Q: What does ML-DFT (r2SCAN) give for Ti4Ga2CN3 (R-3m, no. 166)?
A: The ρ(300 K) is 42.2 μΩ cm.

Q: What does ML-r2SCAN with hybrid band edges give for a-Sc0.8Nb0.2O1.7 deposited on silicon (remark: a learned potential made the glass; this method failed a lab check)?
A: The conduction band offset (CBO, barrier for electrons) is 0.94 eV.